# Predictions of a model fitted to DFT for real and hypothetical materials

Al5Sb3Te3 [I212121] | ML-r²SCAN and r²SCAN+rVV10 | electronic permittivity: 9
CoV/amorphous alumina stack | ML-DFT-r2SCAN (remark: a learned potential made the glass) | unrelaxed work of separation: 2.2 J/m²
aluminum (001) coating on lithium niobate-structured lithium niobate (11−20) | ML-r²SCAN+rVV10 with HSE06 band edges | electron barrier: 0.5 eV
Fm-3m Al(110) on C2/m AlWO4(20-1) | ML-r²SCAN+rVV10 (remark: this method failed a lab check) | work of separation: 1.4 J/m²
HfZnGe2O7 [C2] | ML-DFT-r2SCAN (remark: without LO-TO splitting) | top optical phonon: 901 cm⁻¹
B2Ir5Pt5Rh2W2 [R3m] | ML-DFT-r2SCAN | energy of formation: -0.2 eV per atom
LaSrF5 [Pbcm], (100) facet, from the bulk band edges | ML-DFT-HSE06 | ionization potential: 9.6 eV
α2-Ti3Al (0001) contact to rhombohedral RbNdO2 (0001) | ML-r²SCAN+rVV10 with HSE06 band edges (remark: this method failed a lab check; 4f levels left out) | electron barrier: 4.1 eV
AlFe2Ti2 [Immm] | ML-DFT-r2SCAN | bulk modulus: 126 GPa
Pd5Y6Sb [Cmmm] | ML-DFT-r2SCAN | plasma frequency: 3.5 eV
junction between Al0.6875Ga0.3125As0.4375Sb0.5625 and Hg0.625Zn0.375Se, pseudomorphic on In0.75Al0.25As(001) | ML-HSE06 + spin-orbit coupling (remark: this method failed a lab check) | electron barrier from the first layer into the second: -1.4 eV
Ni4ZrHf2Ge4 [Immm], (010) facet | ML-DFT-r2SCAN | surface energy: 1.9 J/m²
CdPt/amorphous zirconia stack, with 2 interfacial O atoms per nm² | ML-DFT-r2SCAN (remark: a learned potential made the glass; this method failed a lab check) | effective work function: 4.9 eV
AgNaKSeCl [Cmc21] | ML-DFT-r2SCAN | electronic permittivity by r2SCAN: 4.3
MgTa3In5SiO16 [Cm] | ML-DFT-r2SCAN | energy of formation: -2.5 eV per atom
Ta3Au contact to gallium nitride (000-1) | ML-DFT-r2SCAN | interface energy: 0.7 J/m²
junction between GaAs0.625Sb0.375 and In0.8125Ga0.1875As0.4375P0.5625, pseudomorphic on InAs(001) | ML-HSE06 + spin-orbit coupling (remark: this method failed a lab check) | hole barrier from the first layer into the second: 0.5 eV
a-Si0.97Al0.03O1.985 | ML-DFT-r2SCAN (remark: a learned potential made the glass) | estimated gap with tail states: 5.2 eV
Zr13S24 [P-1], (110) facet | an ML model of the study of adsorption in HSE06 (starting from r²SCAN+rVV10's structures) | adsorption energy of S by HSE06: -0.6 eV
R3m MoS2(0001) on P2/c LuTaO4(010) | ML-r²SCAN+rVV10 (remark: this method failed a lab check) | work of separation: 0.3 J/m²
Ag2RbPS4 [I41/acd] | ML-DFT-HSE06 | estimated band gap: 2.6 eV
BaNdInO4 [Pca21], (100) surface | ML-DFT-r2SCAN (remark: 4f levels left out) | ionization potential: 4.3 eV
Ca3Mg2Zn4Sb12 [Fdd2], neutral Mg vacancy, Mg-rich | ML-r²SCAN+rVV10 | defect formation energy: 1.9 eV
Ac4FeSiAuC3N2 [Cmm2] | ML-DFT-r2SCAN | shear modulus: 51 GPa